## CuIrS2 (space group Pmma)
ML-DD-r²SCANH with spin-orbit coupling results
estimated band gap: 0.99 eV

## MnSe$_2$O$_5$ (space group C2/c)
ML-DD-r²SCANH with spin-orbit coupling results
estimated band gap: 4.74 eV

## Pb2SbBr (space group R-3m)
ML-HSE results
estimated band gap: 0.00 eV

## Rb$_3$TaNb$_2$O$_{12}$B$_2$ (space group P$\bar{1}$)
ML-HSE results
estimated band gap: 4.31 eV